Neural-network predictions

According to ML-r²SCAN+rVV10, Bi₅NbFe (Cm, No. 8) has an isochoric specific heat at 298 K of 0.143 J/(g K).
According to ML-r2SCAN, PtSr (Pm3̄m, No. 221) has an isochoric specific heat at 298 K of 0.170 J/(g K).
According to ML-r2SCAN, Mn4Fe2C3 (Pnnm) has an isochoric specific heat at 298 K of 0.484 J/(g K).
At the ML-r2SCAN level, Rb₃CsF₄ (P4₂/nmc, No. 137) shows an isochoric specific heat at 298 K of 0.413 J/(g K).
According to ML-r²SCAN+U, Ni3O2F5 (Immm) has an isochoric specific heat at 298 K of 0.673 J/(g K).
According to ML-r²SCAN+U, V₃Mg₂Pb₂AgO₁₂ (I4₁/acd, No. 142) has an isochoric specific heat at 298 K of 0.422 J/(g K).
According to ML-r2SCAN, GaScCa₂Se₅ (Cmc2₁, No. 36) has an isochoric specific heat at 298 K of 0.361 J/(g K).
According to ML-r²SCAN+rVV10, PaCsOSe₂ (P2₁/m, No. 11) has an isochoric specific heat at 298 K of 0.217 J/(g K).